Formula, Space group, Functional, Estimated slope of Eg versus the natural logarithm of volume [eV]
FeTiCr(PO4)3, Cc, ML-r2SCAN+U, 0.22